Task: estimate the ML-r2SCAN result for monoclinic GeSi$_2$Se$_6$ (C2/c, no. 15).
Answer: G-modulus 16.9 GPa

Task: estimate the ML-r2SCAN result for Hf4AgAuN2 (Amm2).
Answer: G-modulus 86 GPa

Task: estimate the ML-r2SCAN+rVV10 result for triclinic IrAl$_7$Y$_{24}$O$_{48}$ (P1, no. 1).
Answer: G-modulus 67 GPa

Q: What does ML-r2SCAN give for tetragonal PtAu$_2$Sc$_2$ (P4/mbm, no. 127)?
A: The G-modulus is 36.9 GPa.

Task: estimate the ML-r2SCAN result for triclinic Fe$_3$AlMn$_8$TiBa$_3$ (P1, no. 1).
Answer: G-modulus 24.1 GPa

Task: estimate the ML-r2SCAN result for Ni2Mn7O11 (C2/m).
Answer: G-modulus 61 GPa

Task: estimate the ML-r2SCAN result for Sr2ZnSc (Amm2).
Answer: G-modulus 12.5 GPa

Q: What does ML-r2SCAN give for monoclinic Ga$_7$Ag$_2$Ca$_3$ (Pm, no. 6)?
A: The G-modulus is 34.4 GPa.